A machine-learned model estimated all of the following values to approximate the stated functional; they are not calculations or measurements. Some random noise has been added.

For the Ru interstitial and the In_Ge substitutional defect in adjacent positions in the SiGe (F-43m) lattice, the binding energy (neutral pair relative to its separate neutral parts, positive if bound) expected from ML-predicted HSE06 is 1.44 eV.
At the ML-predicted r2SCAN level, the segregation energy per dopant atom for Si on the Ge sublattice where PdGe (MnP type) meets Ge(001) (remark: an idealized interface) is 0.0 eV.
The value we adopt for the ML-predicted HSE06 total binding energy (energy released on assembling the neutral cluster from isolated neutral defects) of a vacancy whose nearest neighbours include two C and two B in silicon is about 2.38 eV.
In the ML-predicted r2SCAN description of an extra Ni atom between lattice sites at the interface that SiGe(001) forms with Cr3Ge (A15) (remark: an idealized interface), the interface segregation energy (referenced to the dopant inside the semiconductor, negative if the best interface site attracts it) is about -1.94 eV.
If ML-predicted HSE06 is used for a complex of a single Zn interstitial and the Ti-on-Cu substitution at nearest-neighbour separation in cuprite Cu2O (remark: all defects neutral), the resulting defect-defect binding energy is 2.4 eV.
For a system consisting of substitutional As on the Si site at the LaGe (relaxed from COD 7222537)/Si(111) interface (remark: an idealized interface), the ML-predicted r2SCAN interfacial dopant segregation energy is about -1.09 eV.
Next is MoB2(10-14) (rhombohedral MoB2 structure) coated with Sn(100), with 3.2 H atoms per square nanometre at the boundary (remark: this method has passed no lab check, and failed one on pairs that react), where ML-predicted r2SCAN+rVV10 puts the relaxed work of separation (cost per unit area of detaching the film, with the impurity on the more favourable face) at 1.5 J/m².
If ML-predicted HSE06 is used for a pair of adjacent defects in SiGe (F-43m) comprising an extra O atom between lattice sites and an extra Ni atom between lattice sites (remark: all defects neutral), the resulting binding energy is 0.8 eV.
We report the ML-predicted r2SCAN separation energy per unit area (after relaxation, impurity kept on the side that minimizes the energy) for Au(001) on delafossite-type PtCoO2(01-12) with 8.1e14 atoms/cm² of H between them (remark: not checked against measurements) as about 0.8 J/m².
Density functional theory with ML-predicted r2SCAN puts the minimum segregation energy (interface minus semiconductor interior, at the most favourable site) for a single Be atom replacing Ge at an interface site in the PdGe/Ge(001) stack (remark: an idealized interface) at -0.86 eV.
Note on Mo(110) in contact with Na2O(111) (antifluorite structure) across an interface containing 11.5 atoms of C per square nanometre (remark: this method failed a lab check: a work of adhesion's change between two substrates): relaxed work of separation (impurity left on the energetically preferred surface) with ML-predicted r2SCAN+rVV10 is 1.0 J/m2.
Evaluating the interfacial work of separation for the Cu(111)/MoO2(100) (tugarinovite structure) junction incorporating 13.4 F atoms per square nanometre (remark: not checked against measurements) with ML-predicted r2SCAN gives 0.86 J/m2.
Question: For the 1NN complex of Sc at an interstitial site with an interstitial N atom in α-Al2O3, what is the binding energy (neutral pair relative to its separate neutral parts, positive if bound) in ML-predicted HSE06? Answer: 5.9 eV.
The ML-predicted r2SCAN+rVV10 functional places the work of separation (relaxed separated slabs minus the joined interface, per unit area, with the impurity on its preferred side) for W-ended tungsten carbide-type WC(0001) covered first with N at a coverage of 0.55 ML and then with Ag(001) (remark: this method has passed no lab check, and failed one on pairs that react) at 1.8 J/m2.
With exchange and correlation described by ML-predicted r2SCAN+rVV10, the relaxed separation energy per unit area for a film of NiAl(110) on baddeleyite-type HfO2(111) with 6.2e14 B atoms per square centimetre at the interface (remark: this method failed a lab check: a work of adhesion's change between two substrates) is 1.68 J/m2.
This section concerns substitutional Mg at the interface that SiGe(001) forms with VPd3 (remark: an idealized interface), whose segregation energy per atom (most stable interface position minus a position inside the semiconductor) in ML-predicted r2SCAN is -2.80 eV.
Applied to the RuAl(110)/spinel-type MgAl2O4(001) stack with F at 6.9 atoms per nm² between the layers (remark: this method failed a lab check: a work of adhesion's change between two substrates), ML-predicted r2SCAN+rVV10 gives the relaxed film-substrate work of separation as 0.42 J/m2.
